Estimates from a network trained on simulations for real and hypothetical materials.

* Ta5Al3 (space group I4/mcm), (Al_Ta + Ta_Al) defect complex, charge: 0: ML-r2SCAN energy cost of swapping two nearby atoms 1.34 eV
* La2CuB4O10 (space group P21/c), at 300 K: ML-r2SCAN lattice thermal conductivity κ_pure of isotopically pure material 5.5 W/mK
* BaFe2S4 (space group P4/nbm): ML-HSE06 high-frequency dielectric constant 5.56
* PuCl4 (space group I41/amd): ML-r2SCAN+rVV10 and HSE06 high-frequency dielectric constant 3.96
* CdS0.9375Te0.0625–In0.0625Al0.75Ga0.1875As heterointerface on a (001) GaAs substrate: ML-HSE06 + SOC (remark: this method failed a lab check) ΔE_v (CdS0.9375Te0.0625 relative to In0.0625Al0.75Ga0.1875As) -0.73 eV
* Sr3CaPbO6 (space group R-3c): ML-r2SCAN static k value 14.7
* Mg2TaBO6 (space group Pnma), H interstitial: an ML model of the study of a defect (r2SCAN, against HSE06's band edges) (remark: further charges may be stable) defect formation energy (DFE) with E_F at the center of the band gap, under defect-favoring growth conditions 0.78 eV
* a-Te73S20In7: ML-r2SCAN+rVV10 (remark: a learned potential made the glass) formation energy 0.01 eV per atom